Estimates, from a fitted model

# ML-estimated thermal conductivity k [W/m·K]; ML-estimated volume per atom V₀ [Å³]; ML-estimated formation enthalpy [eV/atom]
Cs0.78Rb0.22Br = 0.69 40 -2.1
P-3m1 CeZn2Sb2 = 3.05 26 -0.59
Na5MoS4N = 1.60 21 -1.0
LaPbSO = 4.43 23 -2.2
SrErFeO4 = 3.61 12.9 -3.0
CuCo1.38Sn0.62S4 = 2.41 17.1 -0.52
Ce2.4Pr0.6Mg0.5SiS7 = 0.96 23 -2.0
C2/c AgY(MoO4)2 = 1.92 13.1 -2.2